| crystal | space group | method | hole effective mass mh* [m₀] |
|---|---|---|---|
| Sr2InF7 | Cccm | ML-r²SCAN | 11.3 |